Approximate values from a learned model for materials that may not exist.

When Tl(0001)/polar orthorhombic hafnia-type HfO$_2$(100) is calculated with ML-r2SCAN+rVV10 (remark: this method failed a lab check), the work of separation W$_{sep}$ is 0.45 J/m².